Properties predicted by machine learning for materials that may not exist (not calculations)

| Crystal | Space group | Method | Solar absorptance α_s (opaque) [%] |
|---|---|---|---|
| Ca3PdSn2 | Cmmm | ML-DFT (r2SCAN) | 36 |
| Y4CoNi2Zn | R-3m | ML-DFT (r2SCAN) | 45 |
| ScRh5As2 | Immm | ML-DFT (r2SCAN) | 41 |
| TiV6Mo5 | P3212 | ML-DFT (r2SCAN) | 34 |
| Sc4Al11Ge | Pmmm | ML-DFT (r2SCAN) | 35 |
| TiSiC2 | R3m | ML-DFT (r2SCAN) | 59 |
| MoCuGa | P-1 | ML-DFT (r2SCAN) | 44 |
| TaNi2Te2S | P21/m | ML-r2SCAN+rVV10 | 59 |
| ZrRhGe | Pnma | ML-DFT (r2SCAN) | 48 |
| Sr3Ni2Ge9 | Immm | ML-DFT (r2SCAN) | 40 |
| ErCo9Si2 | P-43m | ML-DFT (r2SCAN) | 38 |
| YNiSn | C2/m | ML-DFT (r2SCAN) | 48 |